Surrogate-model predictions

Calculations on O migration by the vacancy mechanism in AlN (space group P63mc) (wurtzite, on N's site, paired with a vacancy of N, charge +4) with estimated r2SCAN yield a migration enthalpy of 2.41 eV.
With ML-predicted HSE06, we obtain for the Cd_Zr-N_O complex in Hf0.5Zr0.5O2 in hafnia's polar orthorhombic form, with Hf and Zr in alternate (001) planes an energy lowering upon pairing, Cd_Zr(-1) + N_O(+4) → Cd_Zr–N_O(+3) of 3 eV.
With ML-estimated HSE06, we obtain for Li occupying one In site with the In monovacancy as its nearest neighbour in In0.5Ga0.5As, with In and Ga in alternate (001) planes (the real alloy is mostly random) a binding energy at E_F = mid-gap of 0.35 eV.
Calculations on Ca(Ti) diffusing via V(Ti) in Ti (space group P63/mmc) (hcp) with estimated r2SCAN yield a long-range migration barrier of 0.95 eV.
With ML-HSE06, we obtain for a nearest-neighbor pair of a nickel interstitial and silver substituting for silicon in diamond cubic Si (space group Fd-3m) a binding energy (positive if they attract) (Fermi level at mid-gap) of 0.8 eV.
With ML-predicted r2SCAN, we obtain for interstitially diffusing As with charge +5 in Y2O3 (space group Ia-3) (bixbyite) an energy barrier for diffusion (excluding formation) of 2.31 eV.
With surrogate HSE06, we obtain for a vacant B site beside a N atom occupying a B site in h-BN (space group P63/mmc) a binding energy at E_F = the conduction band's bottom of 0.61 eV.
Calculations on Ca on Hf's site next to La on Hf's site in HfO2 (space group Pca21) with ML-predicted HSE06 yield a complex binding energy for total charge 0 of 0.65 eV.
Calculations on Ta on the W sublattice immediately neighbouring the Al_W substitutional defect in 2H-WSe2 with surrogate HSE06 yield a binding energy (Fermi level at the conduction band's bottom) of -1.38 eV.
With ML-HSE06, we obtain for N substituting for O next to a Cr atom at an interstitial site in bixbyite In2O3 a binding energy at E_F = mid-gap of 0.91 eV.
Calculations on Fe_Zr + V_Zr complex carrying total charge -5 in ZrO2 (space group P42/nmc) (tetragonal) with ML-HSE06 yield a migration barrier of 2.64 eV.
With ML-predicted HSE06, we obtain for one As atom in place of a host N atom and As on the N sublattice side by side in β-Si3N4 a complex binding energy with E_F at the valence band's top of 0.5 eV.
Calculations on the +3 state of W in interstitial configuration in hafnon, HfSiO4 with estimated r2SCAN yield a migration barrier of 1.01 eV.
Calculations on a complex of the Sc_Ge substitutional defect and As substituting for O at nearest-neighbour separation in rutile GeO2 with ML-estimated HSE06 yield a complex binding energy, As_O(-1) + Sc_Ge(-1) → As_O–Sc_Ge(-2) of -0.62 eV.
Calculations on Re on B's site next to Si on As's site in zinc-blende BAs with ML-predicted HSE06 yield a binding energy (positive if they attract) (between neutral defects) of 1.95 eV.
Calculations on Co on C's site next to Ga on Si's site in 4H-SiC (space group P63mc) with ML-HSE06 yield a neutral complex dissociation energy of 2.11 eV.
With ML-estimated HSE06, we obtain for Pd migration by the interstitial mechanism in GaAs (space group F-43m) (zinc-blende, charge 0) a rate-limiting migration barrier of 0.29 eV.
Calculations on a nearest-neighbor pair of Ti replacing a Cd atom and O on the Te site in zinc-blende CdTe with surrogate HSE06 yield an energy lowering upon pairing, O_Te(0) + Ti_Cd(0) → O_Te–Ti_Cd(0) of 0.31 eV.
Calculations on a C interstitial beside an In atom occupying a Ge site in diamond-cubic Ge (space group Fd-3m) with ML-HSE06 (remark: shallow levels aren't counted) yield a ε(0/-1) above the valence band maximum of 0.46 eV.
Calculations on one Ta atom in place of a host Al atom next to an extra Cr atom between lattice sites in α-Al2O3 (space group R-3c) with ML-estimated HSE06 (remark: shallow levels aren't counted) yield a thermodynamic charge transition level (-1/-2) from the valence band of 7.33 eV.
Calculations on substitutional P on the O sublattice diffusing with a O vacancy, q = +1 in SiO2 (α-quartz) with ML-estimated r2SCAN yield a kinetic barrier to long-range diffusion of 3.96 eV.
Calculations on S at a site normally held by O next to the H interstitial in hexagonal La2O3 with ML-predicted HSE06 (remark: shallow levels aren't counted) yield a transition level above valence band (+1/-1) of 3.46 eV.
Calculations on a complex of substitutional Be on the Ca sublattice and Sc at a Ca site in CaF2 (space group Fm-3m) with estimated HSE06 yield a neutral binding energy of 0.55 eV.
With ML-HSE06, we obtain for a nearest-neighbor pair of Se on the C site and P at a C site in diamond (C) a binding energy (positive if they attract) (P_C(0) + Se_C(0) + e⁻ → P_C–Se_C(-1)) of 1.8 eV.